Estimated by a model fitted to DFT

| Formula | Theory | Remark | Separation work [J m⁻²] |
|---|---|---|---|
| Y<sub>2</sub>C(10-14)/Ta(110) interface | ML-r²SCAN+rVV10 | - | 2.7 |
| AlB<sub>2</sub>(0001)/Ir(111) interface | ML-r²SCAN+rVV10 | - | 5.4 |
| SiTe<sub>2</sub>(0001)/Ag<sub>2</sub>MoO<sub>4</sub>(111) interface | ML-r²SCAN+rVV10 | this method failed a lab check: work of separation | 0.5 |
| Pb(111)/PtSi(100) interface | ML-r²SCAN+rVV10 | - | 1.9 |
| Rh<sub>2</sub>P(110)/LaZn<sub>5</sub>(0001) interface | ML-r²SCAN+rVV10 | - | 3 |
| Mo<sub>3</sub>Ge(100)/Co<sub>2</sub>MnSn(111) interface | ML-r²SCAN+rVV10 | - | 4.7 |
| Si(111)/monoclinic HfO<sub>2</sub>(10-1) interface | ML-r²SCAN+rVV10 | - | 1.8 |
| ZrW<sub>2</sub>(100)/tetragonal YSi<sub>2</sub>(001) interface | ML-r²SCAN+rVV10 | - | 4.2 |